A fitted model's guesses (not simulated directly)

Q: What does ML-HSE06 give for ZnHgMgAs2 (Cmme)?
A: The estimated min. direct gap is 0.76 eV.

Task: estimate the ML-r2SCAN+rVV10 result for BiSc2Tl3Se6 (P6_3/m).
Answer: estimated min. direct gap 1.36 eV

Task: estimate the ML-HSE06 result for MgCaSiSe4 (P2_1).
Answer: estimated min. direct gap 3.33 eV

Q: What does ML-r²SCAN give for Sc2NiO5 (C2/m)?
A: The estimated min. direct gap is 1.23 eV.

Task: estimate the ML-HSE06 result for Zr2Th4SrCl12 (P-1).
Answer: estimated min. direct gap 1.17 eV

Task: estimate the ML-r2SCAN+rVV10 result for Rb2MnNp2S6 (C2/m).
Answer: estimated min. direct gap 1.01 eV

Q: What does ML-HSE06 give for Ni3CrP4O16 (Pm)?
A: The estimated min. direct gap is 1.16 eV.

Q: What does ML-HSE06 give for MgB2C2 (Pmmn)?
A: The estimated min. direct gap is 1.79 eV.

Q: What does ML-r2SCAN+rVV10 give for K3Tl2AcS6 (C2/m)?
A: The estimated min. direct gap is 1.53 eV.

Task: estimate the ML-HSE06 result for BeGa9BO16 (R3m).
Answer: estimated min. direct gap 4.46 eV

Task: estimate the ML-r2SCAN+rVV10 result for C6H28As4S2O20Zn4 (P-1).
Answer: estimated min. direct gap 4.66 eV

Q: What does ML-r2SCAN+U+rVV10 give for PbCs2SbBr6 (Fm-3m)?
A: The estimated min. direct gap is 1.28 eV.